Machine-learned estimates follow: all values approximate what the named method would give, and none is a calculation or measurement. Some random noise has been added.

The table lists the ML-predicted r2SCAN relaxed separation energy per unit area for Nb(110)/CaF2(111) (fluorite structure) with 1 ML of N between film and substrate (remark: not checked against measurements) as 0.61 J/m2.
The ML-predicted HSE06 value of the defect-defect binding energy for Ag at an interstitial site directly beside the vanadium interstitial in Ge (Fd-3m) (remark: all defects neutral) is about 0.9 eV.
In this work, the bulk-to-interface segregation energy for the In_Ge substitutional defect at the plane of contact between ZrGe2 and Ge(001) (remark: an idealized interface) at the ML-predicted r2SCAN level is -0.8 eV.
Property: interstitial trapping energy; system: a single Pt interstitial added to a monovacancy with three B substituted in its first shell in silicon (remark: all defects neutral); ML-predicted HSE06 value: about 4.5 eV.
System: Sn substituting for Si as a nearest neighbour of the B-on-Ge substitution in SiGe, ordered as zinc blende (the real alloy is random); functional: ML-predicted HSE06; pairing energy (isolated neutral defects minus neutral pair, positive if bound): about 0.1 eV.
Applied to YZn on SiGe(001) with an interstitial Pt atom at the interface (remark: an idealized interface), ML-predicted r2SCAN gives the interfacial segregation energy as -2.7 eV.
